Estimates for ideal, clean interfaces

We ran surrogate r2SCAN+rVV10 on the orthorhombic BaZnOS(110)/monoclinic CuNbO3(110) interface and found that its work of separation is 1.33 J m⁻².
When the fcc Al(110)/orthorhombic Ba3P4(010) interface is calculated with surrogate r2SCAN+rVV10 (remark: this method failed a lab check: work of separation), the work of separation is 0.8 J m⁻².
We ran surrogate r2SCAN+rVV10 on the fcc Pt(111)/rock-salt PaN(111) interface and found that its work of separation is 5.98 J m⁻².
We ran surrogate r2SCAN+rVV10 on the cubic RuAl(111)/orthorhombic BaCu2Se2(101) interface (remark: this method failed a lab check: work of separation) and found that its work of separation is 2.57 J m⁻².
When the tetragonal BaHI(001)/cubic In2O3(100) interface is calculated with surrogate r2SCAN+rVV10, the work of separation is 0.63 J m⁻².
We ran surrogate r2SCAN+rVV10 on the monoclinic Ta2Se3(10-1)/cubic LaSb(100) interface and found that its work of separation is 0.59 J m⁻².
When the orthorhombic AlInN2(010) [wurtzite (10-10)]/monoclinic BiVO4(010) interface is calculated with surrogate r2SCAN+rVV10, the work of separation is 1.44 J m⁻².
When the monoclinic ZrTe3(001)/cubic TiW(100) [bcc (100)] interface is calculated with surrogate r2SCAN+rVV10, the work of separation is 2.33 J m⁻².
We ran surrogate r2SCAN+rVV10 on the tetragonal Ta2B(101)/trigonal MgI2(0001) interface (remark: this method failed a lab check: work of separation) and found that its work of separation is 0.55 J m⁻².
When the fcc Al(100)/rhombohedral La4Ti3O12(0001) interface is calculated with surrogate r2SCAN+rVV10 (remark: this method failed a lab check: work of separation), the work of separation is 0.85 J m⁻².
We ran surrogate r2SCAN+rVV10 on the tetragonal Ta2B(101)/hexagonal Cd(0001) interface and found that its work of separation is 2.42 J m⁻².
When the rhombohedral Y2C(0001)/ZrSi2-type HfGe2(001) interface is calculated with surrogate r2SCAN+rVV10, the work of separation is 2.44 J m⁻².
When the cubic ThN(100)/orthorhombic Ta5B6(010) interface is calculated with surrogate r2SCAN+rVV10, the work of separation is 3.24 J m⁻².
When the tetragonal TaTe4(100)/tetragonal NbTe4(100) interface is calculated with surrogate r2SCAN+rVV10, the work of separation is 0.43 J m⁻².
We ran surrogate r2SCAN+rVV10 on Pm-3m YPd3(100) on Pnma LaAsTe(001) (remark: this method failed a lab check: work of separation) and found that its work of separation is 2.21 J m⁻².
We ran surrogate r2SCAN+rVV10 on Fm-3m Ca(110) on Pm-3n Mo3Si(110) and found that its work of separation is 2.44 J m⁻².
When Fddd TiSi2(010) on P42/mnm MoO2(100) is calculated with surrogate r2SCAN+rVV10, the work of separation is 2.57 J m⁻².
We ran surrogate r2SCAN+rVV10 on the orthorhombic FeP2(101)/PbFCl-type LaSF(001) interface and found that its work of separation is 1.22 J m⁻².
When Im-3m Cs(110) on P6/mmm ThIr5(11-21) is calculated with surrogate r2SCAN+rVV10, the work of separation is 1.21 J m⁻².
When the tetragonal TiH2(101)/trigonal CaCd2Sb2(0001) interface is calculated with surrogate r2SCAN+rVV10 (remark: this method failed a lab check: work of separation), the work of separation is 0.88 J m⁻².
When the 4H SiC(10-10)/orthorhombic AgCu2PS4(110) interface is calculated with surrogate r2SCAN+rVV10, the work of separation is 1.85 J m⁻².
We ran surrogate r2SCAN+rVV10 on the tetragonal Mo5Si3(101)/monoclinic SrBi2O4(100) interface (remark: this method failed a lab check: work of separation) and found that its work of separation is 1.11 J m⁻².
We ran surrogate r2SCAN+rVV10 on the cubic Pd3Sn(111)/perovskite YScO3(110) interface (remark: this method failed a lab check: work of separation) and found that its work of separation is 1.02 J m⁻².
We ran surrogate r2SCAN+rVV10 on the cubic ScSb(100)/orthorhombic ThSe2(101) interface (remark: this method failed a lab check: work of separation) and found that its work of separation is 0.5 J m⁻².